Calculated results with some random noise added

At the approximate DFT-HSE06 level, a pair made of a nitrogen interstitial and sulfur at the nitrogen position in wurtzite gallium nitride (P6_3mc, hexagonal) shows a binding energy (positive if they attract) (S_N(+1) + N_i(0) → S_N–N_i(+1)) of -0.96 eV.

According to approximate DFT-HSE06, a pair made of interstitial hydrogen and a missing oxygen atom in sinoite (disilicon dinitride oxide) (remark: the atom fills the vacancy) has a binding energy (positive if they attract) (between neutral defects) of 1.45 eV.

At the approximate DFT-HSE06 level, a pair made of tantalum at the hafnium position and aluminum at the hafnium position in o-hafnium oxide (Pca2_1, orthorhombic) (remark: some electrons of Al_Hf–Ta_Hf(-6) may be the host's own; Al_Hf–Ta_Hf(-6) may not be converged; some electrons of Ta_Hf(-5) may be the host's own; Ta_Hf(-5) may not be converged) shows a binding energy (positive if they attract) (Al_Hf(-1) + Ta_Hf(-5) → Al_Hf–Ta_Hf(-6)) of -0.13 eV.

At the approximate DFT-HSE06 level, a pair made of interstitial hydrogen and iron at the gallium position in beta-gallium oxide shows a binding energy (positive if they attract) (Fe_Ga(+1) + H_i(+1) → Fe_Ga–H_i(+2)) of 0.1 eV.

At the approximate DFT-HSE06 level, a pair made of phosphorus at the germanium position and aluminum at the germanium position in hexagonal germanium dioxide (remark: the host may rearrange around P_Ge(-1)) shows a binding energy (positive if they attract) (Fermi level at the conduction band's bottom) of 1.44 eV.

At the approximate DFT-HSE06 level, a vacancy of O next to a vacancy of O in wurtzite BeO (P63mc) shows a binding energy (positive if they attract) (between neutral defects) of 0.01 eV.

At the approximate DFT-HSE06 level, a pair made of titanium at the zirconium position and silicon at the zirconium position in monoclinic zirconia (P2_1/c, monoclinic) shows a binding energy (positive if they attract) (Si_Zr(+1) + Ti_Zr(0) → Si_Zr–Ti_Zr(+1)) of 0.88 eV.

According to approximate DFT-HSE06, O on Se's site next to a vacancy of W in 2H-WSe2 (P63/mmc) has a binding energy (positive if they attract) (O_Se(0) + v_W(-3) → O_Se–v_W(-3)) of 0.09 eV.

According to approximate DFT-HSE06, a pair made of a substitutional sulfur impurity and a substitutional germanium impurity in diamond cubic silicon has a binding energy (positive if they attract) (between neutral defects) of 0.35 eV.

At the approximate DFT-HSE06 level, a pair made of sodium at the magnesium position and sodium at the magnesium position in periclase (magnesium oxide) shows a binding energy (positive if they attract) (Fermi level at mid-gap) of -0.77 eV.

At the approximate DFT-HSE06 level, a pair made of a missing gallium atom and silicon at the indium position in CuAu-I ordered InGaAs2 (P-4m2, tetragonal) (ordered alloy) (remark: Si_In–v_Ga(0) may not be converged; Si_In–v_Ga can rearrange into a lower defect; v_Ga can rearrange into a lower defect) shows a binding energy (positive if they attract) (Fermi level at the valence band's top) of 0.27 eV.

According to approximate DFT-HSE06, W on In's site next to Zn on In's site in bixbyite In2O3 (Ia-3) has a binding energy (positive if they attract) (between neutral defects) of 3.37 eV.

At the approximate DFT-HSE06 level, a pair made of a missing sulfur atom and a missing sulfur atom in tungstenite (tungsten disulfide) (P6_3/mmc, hexagonal) shows a binding energy (positive if they attract) (v_S(0) + v_S(0) → v_S–v_S(0)) of -0.17 eV.

According to approximate DFT-HSE06, a pair made of a missing nitrogen atom and a missing boron atom in hexagonal boron nitride (remark: the host may rearrange around v_B–v_N(-2); v_B(-3) may not be converged; v_B can rearrange into a lower defect) has a binding energy (positive if they attract) (Fermi level at the conduction band's bottom) of 3.59 eV.

At the approximate DFT-HSE06 level, a pair made of a missing fluorine atom and a missing fluorine atom in calcium fluoride (Fm-3m, cubic) shows a binding energy (positive if they attract) (Fermi level at the conduction band's bottom) of -0.45 eV.

At the approximate DFT-HSE06 level, S on O's site next to interstitial K in α-quartz SiO2 (P3221) (remark: S_O–K_i(+2) is lower with its parts further apart) shows a binding energy (positive if they attract) (S_O(+1) + K_i(+1) → S_O–K_i(+2)) of -1.69 eV.